Machine-learning estimates, not calculations

P4/mmm MnIr(112)/Pm-3m MgAu(110)
functional: ML-r2SCAN+rVV10
work of separation W<sub>sep</sub>: 2.96 J m⁻²

Pm-3m ScPd<sub>3</sub>(111)/Pm-3m PaIr<sub>3</sub>(110)
functional: ML-r2SCAN+rVV10
work of separation W<sub>sep</sub>: 3.87 J m⁻²

P-6m2 TaN(11-20) on Pnnm CuSe2(010)
functional: ML-r2SCAN+rVV10
work of separation W<sub>sep</sub>: 2.6 J m⁻²

Pt<sub>3</sub>Sn(111) bonded to Ti-terminated 211 MAX-type Ti<sub>2</sub>SnC(0001)
functional: ML-r2SCAN+rVV10
remark: this method has passed no lab check, and failed one on pairs that react
work of separation W<sub>sep</sub>: 4.87 J m⁻²

Pm-3m Ba<sub>3</sub>SnO(110)/P4/nmm SnO(001)
functional: ML-r2SCAN+rVV10
remark: this method failed a lab check: work of separation
work of separation W<sub>sep</sub>: 0.47 J m⁻²

Pmmn Ag3Sn(001) on C2/c Ta2O5(110)
functional: ML-r2SCAN+rVV10
remark: this method failed a lab check: work of separation
work of separation W<sub>sep</sub>: 0.67 J m⁻²

P42/mnm MgF2(110) on F-43m SiC(110)
functional: ML-r2SCAN+rVV10
work of separation W<sub>sep</sub>: 1.33 J m⁻²

Pm-3m TbZn(110)/P-3m1 Cs<sub>2</sub>PtC<sub>2</sub>(11-20)
functional: ML-r2SCAN+rVV10
remark: this method failed a lab check: work of separation
work of separation W<sub>sep</sub>: 1.22 J m⁻²

P-6m2 ZrTe(10-11) on Pbcn V2C(111)
functional: ML-r2SCAN+rVV10
work of separation W<sub>sep</sub>: 3.12 J m⁻²

Ga(010) on V-ended VB2(0001) (aluminium diboride structure)
functional: ML-r2SCAN+rVV10
remark: this method has passed no lab check, and failed one on pairs that react
work of separation W<sub>sep</sub>: 3.99 J m⁻²

I4<sub>1</sub>md NbP(001)/Fm-3m KBr(110)
functional: ML-r2SCAN+rVV10
remark: this method failed a lab check: work of separation
work of separation W<sub>sep</sub>: 0.73 J m⁻²

Cmcm Pd3S(001) on P63/mmc Mo2GaC(0001)
functional: ML-r2SCAN+rVV10
work of separation W<sub>sep</sub>: 3.61 J m⁻²

P6<sub>3</sub>/mmc Pt<sub>2</sub>Si<sub>3</sub>(0001)/Pnma PdGe(111)
functional: ML-r2SCAN+rVV10
work of separation W<sub>sep</sub>: 2.44 J m⁻²

I4/mmm Ca<sub>4</sub>P<sub>2</sub>O(001)/Fm-3m KCl(110)
functional: ML-r2SCAN+rVV10
work of separation W<sub>sep</sub>: 0.47 J m⁻²

Pca21 ZrO2(100) on I4/mmm Sr4As2O(001)
functional: ML-r2SCAN+rVV10
work of separation W<sub>sep</sub>: 1.29 J m⁻²

R-3m Ba<sub>2</sub>NF(01-12)/P-3m1 La<sub>2</sub>O<sub>2</sub>S(0001)
functional: ML-r2SCAN+rVV10
work of separation W<sub>sep</sub>: 0.35 J m⁻²

Cmcm ScSi(010)/Fd-3m YPt<sub>2</sub>(111)
functional: ML-r2SCAN+rVV10
work of separation W<sub>sep</sub>: 3.07 J m⁻²

Fm-3m Pd(110)/P2<sub>1</sub>/c Sr<sub>2</sub>B<sub>2</sub>O<sub>5</sub>(100)
functional: ML-r2SCAN+rVV10
remark: this method failed a lab check: work of separation
work of separation W<sub>sep</sub>: 0.93 J m⁻²

P63/mmc GaSe(0001) on P63/mmc GaS(0001)
functional: ML-r2SCAN+rVV10
work of separation W<sub>sep</sub>: 0.29 J m⁻²

Fm-3m Yb(111)/Pm-3m TiRu(100)
functional: ML-r2SCAN+rVV10
work of separation W<sub>sep</sub>: 3.02 J m⁻²

Fm-3m Pd(110)/Fm-3m NiO(100)
functional: ML-r2SCAN+rVV10
remark: this method failed a lab check: work of separation
work of separation W<sub>sep</sub>: 1.59 J m⁻²

I4/mcm Fe<sub>2</sub>B(001)/R-3c Ga<sub>2</sub>O<sub>3</sub>(01-12)
functional: ML-r2SCAN+rVV10
remark: this method failed a lab check: work of separation
work of separation W<sub>sep</sub>: 2.42 J m⁻²

Immm V<sub>3</sub>B<sub>4</sub>(001)/P6<sub>3</sub>/mmc Ru(10-10)
functional: ML-r2SCAN+rVV10
work of separation W<sub>sep</sub>: 5.6 J m⁻²

P6<sub>3</sub>/mmc Er(0001)/P6<sub>3</sub>/mmc Re(0001)
functional: ML-r2SCAN+rVV10
work of separation W<sub>sep</sub>: 3.99 J m⁻²